Surrogate-model predictions

InBi(001)/ScAlO₃(100) interface by ML-r2SCAN+rVV10 (remark: this method failed a lab check: work of separation) -> work per unit area to separate the interface into two free surfaces 0.45 J/m2
Pnma NiGe(101) on Immm RbO(011) by ML-r2SCAN+rVV10 (remark: this method failed a lab check: work of separation) -> work per unit area to separate the interface into two free surfaces 0.59 J/m2
Na₂Te(110)/PtS(101) interface by ML-r2SCAN+rVV10 -> work per unit area to separate the interface into two free surfaces 1.23 J/m2
LiPb(101̄1)/Co₂Si(101) interface by ML-r2SCAN+rVV10 -> work per unit area to separate the interface into two free surfaces 2.24 J/m2
AlAs(110)/Bi₂Al₄O₉(010) interface by ML-r2SCAN+rVV10 -> work per unit area to separate the interface into two free surfaces 0.79 J/m2
Cu3Au(111) on CaF2(110) (fluorite structure) by ML-r2SCAN+rVV10 (remark: this method failed a lab check: a work of adhesion's change between two substrates) -> reversible work per unit area to separate the interface into two free surfaces 0.55 J/m2
Rh(001) bonded to PbWO₄(101) (scheelite structure) by ML-r2SCAN+rVV10 (remark: this method failed a lab check: a work of adhesion's change between two substrates) -> reversible work per unit area to separate the interface into two free surfaces 1.05 J/m2
WN(0001)/AlF₃(101̄1) interface by ML-r2SCAN+rVV10 (remark: this method failed a lab check: work of separation) -> work per unit area to separate the interface into two free surfaces 1.39 J/m2
InGaO₃(112̄0)/VFeSb(100) interface by ML-r2SCAN+rVV10 -> work per unit area to separate the interface into two free surfaces 2.14 J/m2
Hf₅Al₃N(0001)/NbAu₂(101̄0) interface by ML-r2SCAN+rVV10 -> work per unit area to separate the interface into two free surfaces 4.18 J/m2
SrAg₅(112̄1)/V(110) interface by ML-r2SCAN+rVV10 -> work per unit area to separate the interface into two free surfaces 2.63 J/m2
PtGe(001)/IrGe(011) interface by ML-r2SCAN+rVV10 -> work per unit area to separate the interface into two free surfaces 3.11 J/m2